Estimated by a model fitted to DFT

surrogate DFT-HSE06 predicts that a nearest-neighbor Y_Zr–K_Zr pair in monoclinic ZrO₂ (P2₁/c) has a binding energy for (K_Zr-Y_Zr) (q = -2) formed from K_Zr (q = -1) + Y_Zr (q = -1) (energy cost of separating the pair) of 0.17 eV.

estimated DFT-HSE06 predicts that a nearest-neighbor Feᵢ–Bi_C pair in zinc-blende SiC has a binding energy for (Bi_C-Feᵢ) (q = +3) formed from Bi_C (q = +1) + Feᵢ (q = +2) (energy cost of separating the pair) of -0.6 eV.